Estimates, from a fitted model

LuGd2 has an ML-estimated Poisson ratio of approximately 0.26.